Estimated by a model fitted to DFT

| crystal | space group | system | theory | remark | result |
|---|---|---|---|---|---|
| beta-Ga2O3 | C2/m | vacancy of Ga next to interstitial N | surrogate DFT-HSE06 | shallow levels aren't counted | (2+/+) level relative to the valence band maximum 1.41 eV |
| rutile TiO₂ | No. 136 | F in an interstitial position next to a Sc-on-Ti substitution (Fᵢ–Sc_Ti) | ML-DFT-HSE06 | shallow levels aren't counted | (-/2-) level relative to the valence band maximum 0.79 eV |
| β-Si₃N₄ | - | Mg-on-Si substitution next to a Li-on-Si substitution (Mg_Si–Li_Si) | estimated DFT-HSE06 | shallow levels aren't counted | (0/-) level relative to the valence band maximum 1.06 eV |
| InP | - | Li-on-In substitution next to a C-on-P substitution (Li_In–C_P) | ML-estimated DFT-HSE06 | shallow levels aren't counted | (3+/+) level relative to the valence band maximum 0.06 eV |
| molybdenite (MoS₂) | No. 194 | Li-on-Mo substitution next to a Ca-on-Mo substitution (Li_Mo–Ca_Mo) | surrogate DFT-HSE06 | shallow levels aren't counted | (-/2-) level relative to the valence band maximum 0.76 eV |
| ZnO | - | Co in an interstitial position next to a La-on-Zn substitution (Coᵢ–La_Zn) | ML-estimated DFT-HSE06 | shallow levels aren't counted | (2+/+) level relative to the valence band maximum 2.53 eV |
| monoclinic HfO2 | P21/c | Se on O's site next to W on Hf's site | surrogate DFT-HSE06 | shallow levels aren't counted | (3-/4-) level relative to the valence band maximum 5.64 eV |
| low quartz (SiO₂) | - | F-on-O substitution next to a Ba-on-Si substitution (F_O–Ba_Si) | ML-predicted DFT-HSE06 | shallow levels aren't counted | (2+/+) level relative to the valence band maximum 0.45 eV |
| 2H-WS₂ | - | N in an interstitial position next to an Al-on-W substitution (Nᵢ–Al_W) | ML-estimated DFT-HSE06 | shallow levels aren't counted | (0/2-) level relative to the valence band maximum 0.47 eV |
| alpha-Al2O3 | R-3c | Re on Al's site next to interstitial Be | ML-DFT-HSE06 | shallow levels aren't counted | (0/-) level relative to the valence band maximum 6.74 eV |
| CuAu-type In₀.₅Ga₀.₅As | - | In vacancy next to a Ge-on-In substitution (V_In–Ge_In), chemically ordered alloy | estimated DFT-HSE06 | shallow levels aren't counted | (0/-) level relative to the valence band maximum 0.18 eV |
| cubic Y2O3 | Ia-3 | Na on Y's site next to Zr on Y's site | estimated DFT-HSE06 | shallow levels aren't counted | (+/0) level relative to the valence band maximum 0.75 eV |
| GaSb | - | Sb vacancy next to an As-on-Ga substitution (V_Sb–As_Ga) | surrogate DFT-HSE06 | shallow levels aren't counted | (0/-) level relative to the valence band maximum 0.47 eV |
| GaAs | - | vanadium in an interstitial position next to a Sc-on-Ga substitution | estimated DFT-HSE06 | shallow levels aren't counted | (+/0) level relative to the valence band maximum 1.15 eV |
| InGaZnO₄ | No. 10 | vanadium in an interstitial position next to a Be-on-Zn substitution, chemically ordered alloy | ML-DFT-HSE06 | shallow levels aren't counted | (2+/+) level relative to the valence band maximum 2.51 eV |
| 4H-SiC | - | N in an interstitial position next to a Mg-on-C substitution (Nᵢ–Mg_C) | ML-estimated DFT-HSE06 | shallow levels aren't counted | (-/2-) level relative to the valence band maximum 2.97 eV |
| diamond cubic Si | Fd-3m | interstitial Cr next to interstitial Na | ML-predicted DFT-HSE06 | shallow levels aren't counted | (2+/+) level relative to the valence band maximum 0.66 eV |
| cubic diamond (C) | - | Cl in an interstitial position next to the C self-interstitial (Clᵢ–Cᵢ) | surrogate DFT-HSE06 | shallow levels aren't counted | (0/-) level relative to the valence band maximum 3.82 eV |
| ordered Hf₀.₅Zr₀.₅O₂ | No. 7 | C-on-O substitution next to an Ag-on-Zr substitution (C_O–Ag_Zr), chemically ordered alloy | estimated DFT-HSE06 | shallow levels aren't counted | (3+/+) level relative to the valence band maximum 2.63 eV |
| monoclinic ZrO2 | P21/c | Ba on Zr's site next to Ge on Zr's site | ML-DFT-HSE06 | shallow levels aren't counted | (+/0) level relative to the valence band maximum 0.65 eV |
| rhombohedral LaAlO₃ | No. 167 | P-on-La substitution next to a Ga-on-La substitution (P_La–Ga_La) | ML-estimated DFT-HSE06 | shallow levels aren't counted | (2-/4-) level relative to the valence band maximum 4.54 eV |
| HfSiO₄ | No. 141 | Na-on-Si substitution next to an In-on-Hf substitution (Na_Si–In_Hf) | surrogate DFT-HSE06 | shallow levels aren't counted | (2-/3-) level relative to the valence band maximum 2.85 eV |
| MgO | Fm-3m | Hf on Mg's site next to a vacancy of Mg | ML-estimated DFT-HSE06 | shallow levels aren't counted | (2+/+) level relative to the valence band maximum 0.05 eV |
| BN | F-43m | Ba on B's site next to interstitial Cu | ML-estimated DFT-HSE06 | shallow levels aren't counted | (0/2-) level relative to the valence band maximum 5.52 eV |